# Predictions of a model fitted to DFT for materials that may not exist (not calculations)

Calculations on Bi1 Li5 O2 Re2 Te3 (No. 15) (temperature: 300) with ML-r2SCAN+rVV10 yield a directionally averaged lattice thermal conductivity κl at room temperature for a monoisotopic composition (Peierls–Boltzmann equation, r2SCAN) of 2.03 W m⁻¹ K⁻¹.
Calculations on K1 Na3 (No. 11) with ML-r2SCAN meta-GGA yield a plasma energy of 4.58 eV.
With ML-r2SCAN+rVV10 with HSE06 band edges, we obtain for a substitutional N impurity at the Se site in Se1 Te1 (No. 1) (remark: further charges may be stable) a trap level Et − Ev (0/1−) of 0.25 eV.
Calculations on the Se self-interstitial in platinum diselenide (PtSe2) (No. 164) (in the growth that favours it most) with ML-r2SCAN+rVV10 with HSE06 band edges (remark: further charges may be stable) yield a midgap formation energy of 2.20 eV.
Calculations on P2 Rb2 Se6 Sn1 (No. 4) with ML-r2SCAN+rVV10 yield an average electron effective mass of 1.15 m_0.
With ML-r2SCAN+rVV10, we obtain for a-Si0.79Te0.21O2 (remark: a learned potential made the glass) a density (d) of 3.01 g/cm3.
With ML-r2SCAN+rVV10, we obtain for Ca1 F4 Mg1 (110) (No. 19) a γ_surf of 0.84 J m⁻².
Calculations on Cu3 Ga2 Pd4 (No. 125) with ML-r2SCAN meta-GGA yield a B0 of 165 GPa.
Calculations on a-Al2O3 with a crystalline OsRu metal gate, interfacial oxygen 4.5 nm⁻² with ML-r2SCAN meta-GGA (remark: a learned potential made the glass) yield a work per unit area to separate the interface without relaxation of 1.41 J m⁻².
With ML-r2SCAN meta-GGA, we obtain for Bi4 Y15 Zr5 (No. 155) an E_f of -0.31 eV per atom.
With ML-r2SCAN+rVV10, we obtain for I41md NbAs(001) on I4/mmm TiGa3(101) (remark: this method failed a lab check) a W_sep of 3.88 J m⁻².
With ML-r2SCAN+rVV10 with HSE06 band edges, we obtain for monolayer GeSe on Bi(0001) (remark: this method failed a lab check) an n-type barrier height of 0.96 eV.
Calculations on Fm-3m Au(110) on R-3m RbNdSe2(10-14) with ML-r2SCAN+rVV10 with HSE06 band edges (remark: this method failed a lab check; 4f levels left out) yield an n-type barrier height of 0.87 eV.
With ML-r2SCAN meta-GGA, we obtain for TiNbO3(PO4) (P-1) an average electron effective mass of 3.2 m_0.
With ML-HSE06 + spin-orbit coupling, we obtain for the interface of Zn0.25Cd0.75S0.3125Te0.6875 with MgS1−xTex (x = 0.5625) (substrate: CdSe0.6875Te0.3125(001)) (remark: this method failed a lab check) a valence band lineup (Zn0.25Cd0.75S0.3125Te0.6875 measured from MgS0.4375Te0.5625) of 0.60 eV.
With ML-r2SCAN meta-GGA, we obtain for a neutral missing Pd atom in Pd3 Sr1 Zn9 (No. 12) (Pd-rich) a formation enthalpy of 1.76 eV.
Calculations on Mo on V's site in K3VO3S (P21/m) with ML-r2SCAN with HSE06 band edges (remark: further charges may be stable) yield a trap level Et − Ev (1+/0) of 3.01 eV.
Calculations on amorphous Si50Ta37Hf13 oxide with ML-r2SCAN+rVV10 (remark: a learned potential made the glass) yield a formation energy relative to the pure elements of -3.06 eV per atom.
Calculations on the interface of In0.4375Al0.1875Ga0.375As0.25P0.75 with InP (substrate: InAs(001)) with ML-HSE06 + spin-orbit coupling (remark: this method failed a lab check) yield a valence band lineup (In0.4375Al0.1875Ga0.375As0.25P0.75 measured from InP) of 0.21 eV.
With ML-r2SCAN+rVV10, we obtain for a-H31N34O6Si29 (density 2.064 g/cm³) (remark: a learned potential made the glass) a formation energy relative to the pure elements of -0.96 eV per atom.
Calculations on rhombohedral YOF (0001) with a hexagonal TaSi2 (10-10) overlayer with ML-r2SCAN+rVV10 (remark: this method failed a lab check) yield a W_sep of 0.77 J m⁻².
With ML-HSE06 hybrid DFT, we obtain for Co1 S3 Ti1 Tl1 (10-1) (No. 11) (from the bulk band edges) an ionization potential of 4.67 eV.
With ML-HSE06 hybrid DFT, we obtain for Ba1 Ir2 O6 (No. 162) a mh of 2.73 m_0.
With ML-r2SCAN+rVV10, we obtain for cubic CoSi2 (111) with a rhombohedral RbTmS2 (10-14) overlayer, coincidence cell 2 (remark: this method failed a lab check) a W_sep of 0.91 J m⁻².
With ML-r2SCAN+rVV10, we obtain for Ac1 Cl3 La2 O6 W1 (No. 11) a mh of 2.74 m_0.
Calculations on the (100) surface of La3TaRu4 (I4/mmm) with ML-r2SCAN meta-GGA yield a H adsorption energy (r2SCAN) of -0.99 eV.
Calculations on a film of Co (0001) on polar orthorhombic hafnia-structured HfO2 (110) with ML-r2SCAN+rVV10 with HSE06 band edges yield an n-type barrier height of 2.76 eV.
With ML-r2SCAN+rVV10, we obtain for N5 Sn2 Th2 Y3 (010) (No. 63) a work function φ of 4.76 eV.
With ML-r2SCAN meta-GGA, we obtain for Al2 Ge8 Sc3 Zr3 (No. 63) an estimated E_gap of 0.00 eV.
With ML-r2SCAN meta-GGA, we obtain for the (001) surface of Tb3Au7P4 (C2/m) a work function φ of 4.66 eV.
With ML-r2SCAN with HSE06 band edges, we obtain for a missing Ca atom in Ca7 Li16 Si7 Sn1 Sr1 (No. 1) (in the growth that favours it most) (remark: further charges may be stable) a midgap formation energy of 0.94 eV.
Calculations on F2 O7 Pb2 Te2 (013) (No. 2) (from the bulk band edges) with ML-r2SCAN+U+rVV10 yield an ionization potential of 6.85 eV.